These calculated values have been blurred a little, so none is exact

[approximate HSE06] polar orthorhombic HfO2, silicon on the hafnium site beside aluminum on the hafnium site: transition level above valence band (-1/-3) = 5.93 eV